Values estimated by a neural network for real and hypothetical materials (not first-principles results):

[ML-HSE06 on a learned potential's paths] NaBe2(BiO3)F2 (space group No. 5), Na vacancy (v_Na) diffusion, ion charge: 1, path: the easiest: activation barrier for hopping = 0.89 eV
[ML-DFT-r2SCAN] a-SiO2/(Ac,P)Ox/a-HfO2 (Ac:P = 50:50 in the interlayer) (remark: a learned potential made the glass; this method failed a lab check; the HfO2 is largely crystalline): threshold voltage shift = -0.501 V
[ML-DFT-r2SCAN] GeIr2O7 (1 0 0) (space group No. 136): surface energy = 1.47 J m⁻²
[ML-DFT-r2SCAN] Be2CuGeN2O2 (0 1 0) (space group No. 9): surface energy = 1.54 J m⁻²
[ML-DFT-r2SCAN] LaS on SiGe(001): interfacial energy = 0.72 J m⁻²
[ML-DFT-r2SCAN] amorphous Ta87B13 oxide (remark: a learned potential made the glass): static dielectric constant ε0 = 17.1
[ML-r2SCAN+rVV10] a-Mg0.89Y0.11O0.539N0.344 (remark: a learned potential made the glass): Young's modulus E = 114 GPa
[ML-r2SCAN+rVV10] MnCuAl2 (1 1 1) (space group No. 225): surface energy = 1.69 J m⁻²
[ML-r2SCAN+U] Ba2Ni2HF7 (0 1 0) (space group No. 11), from the bulk band edges: valence band maximum below the vacuum level = 6.57 eV
[ML-r2SCAN with hybrid band edges] a-B0.7P0.3O1.8–monolayer WSe2 interface (remark: a learned potential made the glass; this method failed a lab check): electron injection barrier = 2.64 eV
[ML-DFT-r2SCAN] Tl on BP(110): interfacial energy = 1.77 J m⁻²
[ML-DFT-r2SCAN] Zr3Sc6Sn12BPd14 (space group No. 71): shear modulus of elasticity = 50 GPa